Estimates, from a fitted model

For each compound: ML-estimated bandgap [electron volts]; ML-estimated highest zone-centre phonon frequency [cm⁻¹]; ML-estimated formation enthalpy [eV/atom]; ML-estimated volume modulus [GPa]
V2Nb0.12Pb3.88Se6O21 3.2 924 -1.35 41
AgMo2N3 1.0 748 -0.26 230
Ga1.48Sb0.52Te0.15 0.65 204 -0.14 52
Rb0.5Cs0.5PbI3 2.0 122 -1.05 12
CsSn0.37Ge0.63Br3 2.1 185 -1.31 16
Ba3La2(PS4)4 3.6 583 -1.43 35
GeS0.6Se0.4 1.4 303 -0.33 39
Sc2Se2S7 1.8 478 -1.07 29